Learned estimates of DFT results for known or invented materials (not first-principles results).

Formula, Theory, Remark, Electron injection barrier [eV]
TiSi on a ZnO(000-1) substrate, ML-r²SCAN with HSE06 band edges, this method failed a lab check, 0.12
"La3S4 on a Si(111) substrate, with interfacial Y", ML-r²SCAN with HSE06 band edges, this method failed a lab check, 0.21
TiCr2 on GaP(001), ML-r²SCAN with HSE06 band edges, this method failed a lab check, 1.10
"PtBi on Si(001), with segregated Bi", ML-r²SCAN with HSE06 band edges, this method failed a lab check, 0.59
BePd on diamond(111), ML-r²SCAN with HSE06 band edges, this method failed a lab check, 4.38
Ta3Au on an InGaP2(110) substrate, ML-r²SCAN with HSE06 band edges, this method failed a lab check, 0.79
ScRe2 on an AlGaN2(000-1) substrate, ML-r²SCAN with HSE06 band edges, this method failed a lab check, 0.75
InBi on a F-terminated diamond(001) substrate, ML-r²SCAN with HSE06 band edges, this method failed a lab check, 1.26
WIr on a Ge(110) substrate, ML-r²SCAN with HSE06 band edges, this method failed a lab check, 0.55
ErGa2 on an AlN(10-10) substrate, ML-r²SCAN with HSE06 band edges, this method failed a lab check; 4f levels left out, 2.39
NiZn on an α-Ga2O3(11-20) substrate, ML-r²SCAN with HSE06 band edges, this method failed a lab check, 0.71
ErBi on a F-terminated diamond(111) substrate, ML-r²SCAN with HSE06 band edges, this method failed a lab check; 4f levels left out, 0.53